Estimated by a model fitted to DFT

* CuAl2(110) on a ZrSiS(001) substrate: ML-predicted r²SCAN+rVV10 ideal work of separation 0.79 J/m^2